Surrogate-model predictions

Within ML-estimated HSE06 hybrid DFT, the (Nb_Al + Mo_La) complex in rhombohedral LaAlO3 (R-3c, rhombohedral) is found to have a complex binding energy for (Mo_La–Nb_Al)²⁺ from Mo_La⁰ + Nb_Al²⁺ (positive = bound) of 0.38 eV. Within ML-estimated HSE06 hybrid DFT, F on O's site next to interstitial Co in monoclinic HfO2 (P21/c) is found to have a complex binding energy for (F_O–Co_i)²⁺ from F_O⁺ + Co_i⁺ (positive = bound) of -0.14 eV.